formula  method  remark  work of separation [J/m²]
R-3m PdCoO2(01-12) on Pm-3m TlBr(110)  ML-r2SCAN+rVV10  this method failed a lab check  0.71
tetragonal CuAlSe2(110) on an olivine-type BeAl2O4(101) substrate  ML-r2SCAN+rVV10  this method failed a lab check  1.12
fcc Ag(111) on an orthorhombic CsO(011) substrate  ML-r2SCAN+rVV10  this method failed a lab check  0.42
fcc Pb(100) on a cubic AlAs(110) substrate  ML-r2SCAN+rVV10  this method failed a lab check  0.59
rhombohedral NaYS2(0001) on a chalcopyrite CuInTe2(110) substrate  ML-r2SCAN+rVV10  this method failed a lab check  0.28
CsCl-type PrHg(100) on a cubic RbMnF3(111) substrate  ML-r2SCAN+rVV10  this method failed a lab check  1.78
orthorhombic Ca3AsN(100) on a cubic Li2S(110) substrate  ML-r2SCAN+rVV10  this method failed a lab check  0.91
hexagonal Hf(0001) on a columbite CaNb2O6(100) substrate  ML-r2SCAN+rVV10  this method failed a lab check  1.84
rhombohedral NdAlO3(11-20) on a β-BaO2H2(001) substrate  ML-r2SCAN+rVV10  this method failed a lab check  1.14
hexagonal TiSe(10-10) on a tetragonal CuInSe2(110) substrate  ML-r2SCAN+rVV10  this method failed a lab check  0.73
Fd-3m Si(110) on P21/c As2S3(010)  ML-r2SCAN+rVV10  this method failed a lab check  1.14
monoclinic Ta2Te3(20-1) on a C15 LuIr2(111) substrate, fit 2  ML-r2SCAN+rVV10  this method failed a lab check  1.72
Fm-3m SrCl2(110) on C2/m MgMoO4(110)  ML-r2SCAN+rVV10  this method failed a lab check  0.45
F-43m CuBr(100) on P63/mmc Sm(10-10)  ML-r2SCAN+rVV10  this method failed a lab check  2.63
fcc Au(100) on a trigonal CaZn2P2(0001) substrate  ML-r2SCAN+rVV10  this method failed a lab check  1.45
F-43m NiMnSb(100) on R-3 TiNb3O6(10-11)  ML-r2SCAN+rVV10  this method failed a lab check  1.58
Im-3m Mo(111) on Im-3m Cr(111)  ML-r2SCAN+rVV10  this method failed a lab check  5.64
cubic PbSe(111) on a rhombohedral TlSbTe2(0001) substrate  ML-r2SCAN+rVV10  this method failed a lab check  0.52
GaSe(0001) [P6_3/mmc] on a cubic RuSi(100) substrate  ML-r2SCAN+rVV10  this method failed a lab check  0.68
B20 PdGa(100) on a MAX-phase V2GaC(0001) substrate  ML-r2SCAN+rVV10  this method failed a lab check  3.87
P4/nmm BaHCl(001) on I41/a BaWO4(001)  ML-r2SCAN+rVV10  this method failed a lab check  0.61
tetragonal NiF2(100) on a rhombohedral InSe(0001) substrate  ML-r2SCAN+rVV10  this method failed a lab check  0.25
P63/mmc Ru(10-11) on Pm-3m LuMg(100)  ML-r2SCAN+rVV10  this method failed a lab check  4.16
WC-type ZrTe(10-10) on a monoclinic V2Se9(110) substrate  ML-r2SCAN+rVV10  this method failed a lab check  0.31
tetragonal Sm2O2Te(103) on a rhombohedral LaCuO2(01-12) substrate, fit 2  ML-r2SCAN+rVV10  this method failed a lab check  1.03
fcc Ni(111) on a rhombohedral MoS2(0001) substrate  ML-r2SCAN+rVV10  this method failed a lab check  1.38
rock-salt KI(110) on a cubic CaO(100) substrate, fit 2  ML-r2SCAN+rVV10  this method failed a lab check  0.24
rutile RuO2(110) on a rhombohedral Ga2O3(01-12) substrate  ML-r2SCAN+rVV10  this method failed a lab check  1.47
orthorhombic GeSe(100) on a tetragonal MgF2(101) substrate  ML-r2SCAN+rVV10  this method failed a lab check  0.28
tetragonal CaO2(001) on a hexagonal CaAgAs(0001) substrate  ML-r2SCAN+rVV10  this method failed a lab check  1.54
tetragonal Cu2ZnGeS4(001) on a tetragonal CaMoO4(001) substrate  ML-r2SCAN+rVV10  this method failed a lab check  0.65
fcc Au(100) on a hexagonal Ru(0001) substrate, fit 2  ML-r2SCAN+rVV10  this method failed a lab check  3.47